Surrogate-model predictions for possibly hypothetical materials (not first-principles results).

When β-Al1.5In0.5O3/β-Al0.5In0.5GaO3 on β-Ga2O3(010) is calculated with an ML model of a dielectric-dependent hybrid+SOC (remark: this method failed a lab check), the conduction band offset (second layer relative to the first layer) is -0.93 eV. When the junction between BaHfxTi1−xO3 (x = 0.75) and Sr0.5Pb0.5Zr0.25Sn0.75O3 grown on SrTiO3(001) is calculated with an ML model of a dielectric-dependent hybrid+SOC (remark: this method failed a lab check), the conduction band offset (second layer relative to the first layer) is 0.53 eV. When the junction between β-(AlxGa1−x)2O3 (x = 0.25) and β-AlInxGa1−xO3 (x = 0.5) grown on β-Al0.25Ga1.75O3(−201) is calculated with an ML model of a dielectric-dependent hybrid+SOC (remark: this method failed a lab check), the conduction band offset (second layer relative to the first layer) is -0.09 eV. We ran an ML model of a dielectric-dependent hybrid+SOC on the junction between PbTiO3 and PbZrxSn1−xO3 (x = 0.5) grown on LaAl0.75Ga0.25O3(001) (remark: this method failed a lab check) and found that its conduction band offset (second layer relative to the first layer) is 0.44 eV. When the junction between PbTiO3 and BaTiO3 grown on K0.5Na0.5Ta0.75Nb0.25O3(001) is calculated with an ML model of a dielectric-dependent hybrid+SOC (remark: this method failed a lab check), the conduction band offset (second layer relative to the first layer) is -0.06 eV. When the junction between β-(AlxGa1−x)2O3 (x = 0.25) and β-Al1.25In0.5Ga0.25O3 grown on β-Al0.75Ga1.25O3(−201) is calculated with an ML model of a dielectric-dependent hybrid+SOC (remark: this method failed a lab check), the conduction band offset (second layer relative to the first layer) is 0.19 eV. We ran an ML model of a dielectric-dependent hybrid+SOC on the junction between β-Al0.75In0.5Ga0.75O3 and β-(AlxGa1−x)2O3 (x = 0.625) grown on β-Al1.25In0.25Ga0.5O3(−201) (remark: this method failed a lab check) and found that its conduction band offset (second layer relative to the first layer) is 0.91 eV. When AgSbO3/AgNbO3 on NdGaO3(001) is calculated with an ML model of a dielectric-dependent hybrid+SOC (remark: this method failed a lab check), the conduction band offset (second layer relative to the first layer) is 1.33 eV. When the junction between SrxPb1−xHfO3 (x = 0.5) and PbHfxTi1−xO3 (x = 0.75) grown on PbSnO3(001) is calculated with an ML model of a dielectric-dependent hybrid+SOC (remark: this method failed a lab check), the conduction band offset (second layer relative to the first layer) is -0.93 eV. We ran an ML model of a dielectric-dependent hybrid+SOC on the junction between LaScxY1−xO3 (x = 0.75) and KTaO3 grown on Na0.5Ag0.5SbO3(001) (remark: this method failed a lab check) and found that its conduction band offset (second layer relative to the first layer) is -2.80 eV. When the junction between YAlxIn1−xO3 (x = 0.25) and SrZrO3 grown on CaSnO3(001) is calculated with an ML model of a dielectric-dependent hybrid+SOC (remark: this method failed a lab check), the conduction band offset (second layer relative to the first layer) is -0.07 eV. We ran an ML model of a dielectric-dependent hybrid+SOC on SrTiO3/Sr0.5Pb0.5HfO3 on Sr0.5Pb0.5HfO3(001) (remark: this method failed a lab check) and found that its conduction band offset (second layer relative to the first layer) is 1.45 eV. We ran an ML model of a dielectric-dependent hybrid+SOC on β-In0.25Ga1.75O3/β-AlIn0.25Ga0.75O3 on β-Al0.5In0.25Ga1.25O3(−201) (remark: this method failed a lab check) and found that its conduction band offset (second layer relative to the first layer) is 0.64 eV. We ran an ML model of a dielectric-dependent hybrid+SOC on the junction between NaTaO3 and BiAlO3 grown on K0.5Ag0.5TaO3(001) (remark: this method failed a lab check) and found that its conduction band offset (second layer relative to the first layer) is -0.70 eV. When BiSc0.5In0.5O3/Sr0.5Ca0.5ZrO3 on La0.5Bi0.5Ga0.75In0.25O3(001) is calculated with an ML model of a dielectric-dependent hybrid+SOC (remark: this method failed a lab check), the conduction band offset (second layer relative to the first layer) is 1.07 eV. When the junction between SrxCa1−xHfO3 (x = 0.5) and AgNbO3 grown on KNbO3(001) is calculated with an ML model of a dielectric-dependent hybrid+SOC (remark: this method failed a lab check), the conduction band offset (second layer relative to the first layer) is -3.00 eV. We ran an ML model of a dielectric-dependent hybrid+SOC on LaGa0.25Sc0.75O3/CaZrO3 on BaSnO3(001) (remark: this method failed a lab check) and found that its conduction band offset (second layer relative to the first layer) is -0.66 eV. We ran an ML model of a dielectric-dependent hybrid+SOC on the junction between CaSnO3 and BaxSr1−xHfO3 (x = 0.5) grown on La0.5Bi0.5ScO3(001) (remark: this method failed a lab check) and found that its conduction band offset (second layer relative to the first layer) is 1.57 eV. When the junction between LaScO3 and CaSnO3 grown on Ba0.5Sr0.5HfO3(001) is calculated with an ML model of a dielectric-dependent hybrid+SOC (remark: this method failed a lab check), the conduction band offset (second layer relative to the first layer) is -2.48 eV. When the junction between SrZrxSn1−xO3 (x = 0.25) and BiScO3 grown on La0.5Bi0.5ScO3(001) is calculated with an ML model of a dielectric-dependent hybrid+SOC (remark: this method failed a lab check), the conduction band offset (second layer relative to the first layer) is -0.49 eV. We ran an ML model of a dielectric-dependent hybrid+SOC on the junction between SrTiO3 and Ba0.5Pb0.5Sn0.25Ti0.75O3 grown on KTa0.5Sb0.5O3(001) (remark: this method failed a lab check) and found that its conduction band offset (second layer relative to the first layer) is -0.23 eV. When the junction between SrxCa1−xHfO3 (x = 0.5) and SrHfxSn1−xO3 (x = 0.5) grown on Sr0.5Pb0.5Hf0.25Ti0.75O3(001) is calculated with an ML model of a dielectric-dependent hybrid+SOC (remark: this method failed a lab check), the conduction band offset (second layer relative to the first layer) is 0.26 eV. We ran an ML model of a dielectric-dependent hybrid+SOC on the junction between β-(AlxGa1−x)2O3 (x = 0.375) and β-Al0.25In0.25Ga1.5O3 grown on β-AlGaO3(010) (remark: this method failed a lab check) and found that its conduction band offset (second layer relative to the first layer) is -0.89 eV. When β-AlGaO3/β-Al0.75Ga1.25O3 on β-Al1.5In0.25Ga0.25O3(001) is calculated with an ML model of a dielectric-dependent hybrid+SOC (remark: this method failed a lab check), the conduction band offset (second layer relative to the first layer) is -0.29 eV. When the junction between KxNa1−xNbO3 (x = 0.5) and BaxSr1−xZrO3 (x = 0.5) grown on SrZr0.75Hf0.25O3(001) is calculated with an ML model of a dielectric-dependent hybrid+SOC (remark: this method failed a lab check), the conduction band offset (second layer relative to the first layer) is 2.14 eV. When the junction between β-Al0.25In0.25Ga1.5O3 and β-(InxGa1−x)2O3 (x = 0.25) grown on β-Ga2O3(010) is calculated with an ML model of a dielectric-dependent hybrid+SOC (remark: this method failed a lab check), the conduction band offset (second layer relative to the first layer) is -0.49 eV. We ran an ML model of a dielectric-dependent hybrid+SOC on the junction between KTaxNb1−xO3 (x = 0.5) and YLuO3 grown on SrTiO3(001) (remark: this method failed a lab check) and found that its conduction band offset (second layer relative to the first layer) is 3.60 eV. We ran an ML model of a dielectric-dependent hybrid+SOC on the junction between β-Al0.25In0.5Ga1.25O3 and β-(InxGa1−x)2O3 (x = 0.125) grown on β-Al0.5Ga1.5O3(−201) (remark: this method failed a lab check) and found that its conduction band offset (second layer relative to the first layer) is 0.02 eV. When the junction between β-(AlxGa1−x)2O3 (x = 0.75) and β-(AlxGa1−x)2O3 (x = 0.375) grown on β-Ga2O3(001) is calculated with an ML model of a dielectric-dependent hybrid+SOC (remark: this method failed a lab check), the conduction band offset (second layer relative to the first layer) is -0.64 eV. When the junction between BaxPb1−xTiO3 (x = 0.5) and SrxPb1−xHfO3 (x = 0.5) grown on KNbO3(001) is calculated with an ML model of a dielectric-dependent hybrid+SOC (remark: this method failed a lab check), the conduction band offset (second layer relative to the first layer) is 1.24 eV. We ran an ML model of a dielectric-dependent hybrid+SOC on PbSn0.25Ti0.75O3/KTaO3 on SrTiO3(001) (remark: this method failed a lab check) and found that its conduction band offset (second layer relative to the first layer) is 0.17 eV. We ran an ML model of a dielectric-dependent hybrid+SOC on the junction between K0.5Na0.5Nb0.75Sb0.25O3 and LaAlxY1−xO3 (x = 0.5) grown on LaScO3(001) (remark: this method failed a lab check) and found that its conduction band offset (second layer relative to the first layer) is 3.50 eV.